Surrogate-model predictions

ML-estimated r2SCAN+rVV10 run on cubic HoTl (111) on a rhombohedral CuRhO2 (10-14) substrate (remark: this method failed a lab check: work of separation) finished: W_sep = 4.09 J/m²
ML-estimated r2SCAN+rVV10 run on Pm-3m TmIn3(100) on P63/mmc AuSn(10-11) finished: W_sep = 1.98 J/m²
ML-estimated r2SCAN+rVV10 run on Al (001)/Mo2C (111) (ζ-Fe2N structure) interface (remark: this method has passed no lab check, and failed one on pairs that react) finished: W_sep = 3.46 J/m²
ML-estimated r2SCAN+rVV10 run on Sr(001) on Ta2B(101) (CuAl2 structure) (remark: this method has passed no lab check, and failed one on pairs that react) finished: W_sep = 1.87 J/m²
ML-estimated r2SCAN+rVV10 run on Pnma ZrGe(110) on P4/mmm MnPt(110) finished: W_sep = 2.88 J/m²
ML-estimated r2SCAN+rVV10 run on fcc Pd (110) on a L12 NbIr3 (110) substrate finished: W_sep = 6.07 J/m²
ML-estimated r2SCAN+rVV10 run on cubic LaAlO3 (100) on a cubic AlP (100) substrate finished: W_sep = 2.06 J/m²
ML-estimated r2SCAN+rVV10 run on cubic SrCl2 (111) on a zinc-blende AlSb (111)A substrate finished: W_sep = 0.3 J/m²
ML-estimated r2SCAN+rVV10 run on hexagonal Hf2S (0001) on a cubic K2O (111) substrate (remark: this method failed a lab check: work of separation) finished: W_sep = 0.74 J/m²
ML-estimated r2SCAN+rVV10 run on Zr (0001)/MoO3 (100) (molybdite structure) interface (remark: this method failed a lab check: a work of adhesion's change between two substrates) finished: W_sep = 4.87 J/m²
ML-estimated r2SCAN+rVV10 run on Fd-3m ZrW2(100) on Fm-3m InTe(111) finished: W_sep = 3.07 J/m²
ML-estimated r2SCAN+rVV10 run on tetragonal CuGaSe2 (101) on a trigonal MgCl2 (0001) substrate finished: W_sep = 0.15 J/m²
ML-estimated r2SCAN+rVV10 run on cubic Cu3Au (110) on a tetragonal TiAl3 (001) substrate finished: W_sep = 3.57 J/m²
ML-estimated r2SCAN+rVV10 run on Fm-3m YH2(111) on Pmmn Cu3Sn(021) finished: W_sep = 1.66 J/m²
ML-estimated r2SCAN+rVV10 run on tetragonal Co2B (211) on a cubic TiN (100) substrate finished: W_sep = 2.23 J/m²
ML-estimated r2SCAN+rVV10 run on fcc Al (100) on an orthorhombic BaH2 (011) substrate (remark: this method failed a lab check: work of separation) finished: W_sep = 0.94 J/m²
ML-estimated r2SCAN+rVV10 run on orthorhombic Mo2C (010) on a tetragonal MgH2 (110) substrate (remark: this method failed a lab check: work of separation) finished: W_sep = 2.38 J/m²
ML-estimated r2SCAN+rVV10 run on hexagonal Co (0001) on a tetragonal PdS (001) substrate (remark: this method failed a lab check: work of separation) finished: W_sep = 2.66 J/m²
ML-estimated r2SCAN+rVV10 run on cubic Fe4N (110) on an orthorhombic AlInN2 (100) [wurtzite (11-20)] substrate (remark: this method failed a lab check: work of separation) finished: W_sep = 3.32 J/m²
ML-estimated r2SCAN+rVV10 run on P-3m1 Co2AlSi2(0001) on P21/m HfSe3(10-1) (remark: this method failed a lab check: work of separation) finished: W_sep = 1.02 J/m²
ML-estimated r2SCAN+rVV10 run on orthorhombic PtGe (001) on a tetragonal Zr5Te4 (100) substrate finished: W_sep = 1.15 J/m²
ML-estimated r2SCAN+rVV10 run on Fm-3m PrH2(110) on P21/m ZrSe3(001) (remark: this method failed a lab check: work of separation) finished: W_sep = 1.4 J/m²
ML-estimated r2SCAN+rVV10 run on tetragonal TiAl (110) on a pyrite-type CuS2 (100) substrate finished: W_sep = 3.73 J/m²
ML-estimated r2SCAN+rVV10 run on hexagonal BaAgSb (10-10) on a monoclinic LaNbO4 (110) substrate finished: W_sep = 0.76 J/m²
ML-estimated r2SCAN+rVV10 run on P2/c YTaO4(001) on P3121 GeO2(10-10) finished: W_sep = 2.72 J/m²
ML-estimated r2SCAN+rVV10 run on trigonal SrMg2As2 (10-11) on a tetragonal GeO2 (110) substrate finished: W_sep = 0.79 J/m²
ML-estimated r2SCAN+rVV10 run on tetragonal SrMoO4 (101) on a hexagonal GaN (10-10) substrate finished: W_sep = 1.04 J/m²
ML-estimated r2SCAN+rVV10 run on orthorhombic Ca3SiO (001) on a cubic GaP (110) substrate finished: W_sep = 1.31 J/m²
ML-estimated r2SCAN+rVV10 run on cubic DyH2 (111) on an InSe (0001) [P-6m2] substrate (remark: this method failed a lab check: work of separation) finished: W_sep = 0.74 J/m²
ML-estimated r2SCAN+rVV10 run on P21/c Pd7Se2(001) on R-3m CdCN2(01-12) (remark: this method failed a lab check: work of separation) finished: W_sep = 0.84 J/m²
ML-estimated r2SCAN+rVV10 run on tetragonal NbPd3 (101) on a cubic TiW (100) [bcc (100)] substrate finished: W_sep = 4.58 J/m²
ML-estimated r2SCAN+rVV10 run on cubic TmAu (110) on a monoclinic TaSb2 (10-1) substrate finished: W_sep = 1.79 J/m²